Crystal	Space group	System	Functional	Remark	IP [eV]
barium yttrium silver selenide (BaYAgSe3)	P21/m	(100) face, from the bulk band edges	ML-HSE06	-	5.15
scandium gallium oxide (Sc2Ga4O9)	P-3c1	(10-10) face, from the bulk band edges	ML-r²SCAN	-	6.74
antimony trisulfide (Sb2S3)	P-1	(001) face, from the bulk band edges	ML-r2SCAN+rVV10	-	5.71
CoAg2Ba2O2S2 (103)	I4/mmm	from the bulk band edges	ML-r²SCAN	-	4.16
aluminum platinum vanadium oxide (AlPtVO6)	P-31c	(10-11) face, from the bulk band edges	ML-r2SCAN+U	-	7.29
AgCaSF (102)	P4/nmm	from the bulk band edges	ML-r²SCAN	-	4.78
CrYTeO6 (2-1-12)	P-31c	from the bulk band edges	ML-HSE06	-	7.37
La2OS2 (100)	Cmc21	from the bulk band edges	ML-r²SCAN	-	5.02
CdZnTl6PoO8 (001)	P21	from the bulk band edges	ML-r²SCAN	-	4.86
Ba2CaB2S6	C2/m	(100) surface, from the bulk band edges	ML-HSE06	-	5.39
orthorhombic holmium orthoferrite (001)	-	from the bulk band edges	ML-r2SCAN+U	4f levels left out	5.70
beryllium sulfide (BeS)	R3m	(10-11) face, from the bulk band edges	ML-HSE06	-	7.30
TaK2SbO6 (210)	P23	from the bulk band edges	ML-r²SCAN	-	6.12
C10H18N8O14U (100)	P-1	from the bulk band edges	ML-r²SCAN	-	6.92
CdSrSbF (101)	P4/nmm	from the bulk band edges	ML-r2SCAN+rVV10	-	3.59
magnesium scandium telluride (Mg2Sc2Te5)	P63/mmc	(0001) face, from the bulk band edges	ML-r2SCAN+rVV10	-	5.31
Gd2Ni2O5	Pbam	(021) surface, from the bulk band edges	ML-r2SCAN+U	-	5.17
strontium dithionate (SrS2O6)	C2/m	(20-1) face, from the bulk band edges	ML-r2SCAN+U	-	7.96
ZnTiO3	R-3	(01-12) surface, from the bulk band edges	ML-r²SCAN	-	6.87
Ga(OH)2Br·2H2O	C2/c	(110) surface, from the bulk band edges	ML-r2SCAN+rVV10	-	7.51
MgSe	F-43m	(110) surface, from the bulk band edges	ML-r2SCAN+rVV10	-	6.59
lanthanum tin oxide (La4SnO7)	C2/m	(001) face, from the bulk band edges	ML-r²SCAN	-	4.39
Cu2NbO4F	Pma2	(010) surface, from the bulk band edges	ML-HSE06	-	7.98
TaO2H (100)	P21/m	from the bulk band edges	ML-HSE06	-	5.87
chromium silicon telluride (CrSiTe3)	R-3	(0001) face, from the bulk band edges	ML-r2SCAN+rVV10	-	5.19
Ba2ZnSeO6	P-1	(11-1) surface, from the bulk band edges	ML-r²SCAN	-	4.80
lanthanum silver gold sulfide (La2AgAuS4)	P-6m2	(0001) face, from the bulk band edges	ML-r2SCAN+rVV10	-	5.50
RbKOHCl (11-1)	P21/m	from the bulk band edges	ML-r²SCAN	-	4.91
Sn8Se7O (10-1)	P-1	from the bulk band edges	ML-HSE06	-	4.91
Ba4P2S (101)	I-42d	from the bulk band edges	ML-HSE06	-	3.02
Na6TaVTe8	P-1	(10-1) surface, from the bulk band edges	ML-HSE06	-	4.87
silver cadmium zirconium fluoride (AgCdZrF7)	Cmcm	(010) face, from the bulk band edges	ML-HSE06	-	7.78